MgRu4Ga (F-43m) was studied in ML-r2SCAN meta-GGA, where its cohesive energy equals 4.88 eV/atom. Within ML-r2SCAN meta-GGA, Al₂GeLa₃Ru₆ (Cmm2, #35) is found to have a cohesive energy of 5.47 eV/atom. B₁₅La₂ (R3̄m, #166) was studied in ML-r2SCAN meta-GGA, where its cohesive energy equals 6.40 eV/atom. Bi₃Sc₃Si₄ (P2/m, #10) was studied in ML-r2SCAN+rVV10, where its cohesive energy equals 4.39 eV/atom. Within ML-r2SCAN meta-GGA, Ag₁₀CaHf (I23, #197) is found to have a cohesive energy of 3.11 eV/atom. Within ML-r2SCAN meta-GGA, ZrZn9Mo2 (P6222) is found to have a cohesive energy of 2.63 eV/atom. Ge₅Mn₄Ni (P4/mmm, #123) was studied in ML-r2SCAN meta-GGA, where its cohesive energy equals 3.72 eV/atom. Within ML-r2SCAN meta-GGA, MnGeO3 (R3c) is found to have a cohesive energy of 4.96 eV/atom. Within ML-r2SCAN meta-GGA, C₂NRhSmZr (Pnma, #62) is found to have a cohesive energy of 6.78 eV/atom. CaNi₄Sn₂ (I4/mcm, #140) was studied in ML-r2SCAN meta-GGA, where its cohesive energy equals 4.19 eV/atom. Within ML-r2SCAN meta-GGA, Ga₇Hf₁₂Rh₁₅Ti₂ (P4̄m2, #115) is found to have a cohesive energy of 6.11 eV/atom. Ag16Hg8Si7WSe8S24 (Cm) was studied in ML-r2SCAN+rVV10, where its cohesive energy equals 3.36 eV/atom. Within ML-r2SCAN+rVV10, LaRhBZn (Pmma) is found to have a cohesive energy of 5.06 eV/atom. AsN₄Sb₃Sr₁₂ (P1, #1) was studied in ML-r2SCAN+rVV10, where its cohesive energy equals 3.79 eV/atom. Cl₂₁CsO₆Pd₂₄ (C2/m, #12) was studied in ML-r2SCAN meta-GGA, where its cohesive energy equals 3.46 eV/atom. Within ML-r2SCAN meta-GGA, Nb12Al4Ga6Co9Sn3 (F-43m) is found to have a cohesive energy of 5.10 eV/atom. Within ML-r2SCAN meta-GGA, As₄Fe₂Na₃Ni₂ (Pmn2₁, #31) is found to have a cohesive energy of 3.41 eV/atom. Within ML-r2SCAN meta-GGA, Sc6RhAs2 (P-62m) is found to have a cohesive energy of 4.91 eV/atom. Within ML-r2SCAN meta-GGA, Ba₂N₃Ta (Cmce, #64) is found to have a cohesive energy of 5.70 eV/atom. Within ML-r2SCAN meta-GGA, Ag₄Ga₃Ti (I4/mmm, #139) is found to have a cohesive energy of 3.07 eV/atom. Within ML-r2SCAN+rVV10, GeIn₂Se₄ (P3̄m1, #164) is found to have a cohesive energy of 3.35 eV/atom. Within ML-r2SCAN meta-GGA, Au₅BiSi₂Sr (Imm2, #44) is found to have a cohesive energy of 3.68 eV/atom. Within ML-r2SCAN meta-GGA, PtSn₃Y (I4mm, #107) is found to have a cohesive energy of 4.34 eV/atom. Within ML-r2SCAN+rVV10, Ge₄MgNa₂Se₉Te₄ (P3, #143) is found to have a cohesive energy of 3.25 eV/atom. Within ML-r2SCAN meta-GGA, Ag₂La₇Pt₂ (Imm2, #44) is found to have a cohesive energy of 4.58 eV/atom. BrCu₆PS₅ (R3c, #161) was studied in ML-r2SCAN+rVV10, where its cohesive energy equals 3.79 eV/atom. Er₂I₂Sb (P3̄m1, #164) was studied in ML-r2SCAN meta-GGA, where its cohesive energy equals 4.16 eV/atom. Hf2Tl2N (P63/mmc) was studied in ML-r2SCAN+rVV10, where its cohesive energy equals 5.33 eV/atom. Within ML-r2SCAN+rVV10, Fe₂O₄Rb₃ (Pnma, #62) is found to have a cohesive energy of 4.26 eV/atom. Within ML-r2SCAN meta-GGA, Ru6AuAl2 (Fmmm) is found to have a cohesive energy of 5.54 eV/atom. Sc3Ni2Zn4 (C2/m) was studied in ML-r2SCAN meta-GGA, where its cohesive energy equals 3.40 eV/atom. Within ML-r2SCAN+rVV10, Sr6ZrAs4IrPd (P21) is found to have a cohesive energy of 4.27 eV/atom.